Estimates, from a fitted model

# ML-estimated electrical resistivity [μΩ cm]; ML-estimated shear modulus [GPa]
FeNi4SiB2: 72, 86